Calculated results with some random noise added

compound, case, method, remark, binding energy associated with Nb_Hf(+1) + v_Hf(0) → Nb_Hf–v_Hf(+1) [eV]
monoclinic HfO2, Nb on Hf's site next to a vacancy of Hf, approximate HSE06, the host may rearrange around Nb_Hf–v_Hf(+1); Nb_Hf–v_Hf can rearrange into a lower defect; the host may rearrange around v_Hf(0), 0.43